tetragonal MoO2 (100)/α-CaF2 (110); ML-r²SCAN+rVV10 with HSE06 band edges (remark: this method failed a lab check); electron barrier 5.18 eV